Machine-learning estimates, not calculations

## orthorhombic HfGeTe4 (010) on top of tetragonal BaSrTi2O6 (100) [perovskite (110)]
ML-estimated r²SCAN+rVV10 results
work of separation: 0.32 J m-2